ML-r2SCAN+rVV10 gives C₁₆Li₁₃PO₃S₂ [P2₁2₁2₁, orthorhombic] a predicted band gap of 1.44 eV.
ML-r2SCAN meta-GGA predicts that Ga₁₁O₁₅N [P1, triclinic] has a static dielectric constant of 11.7.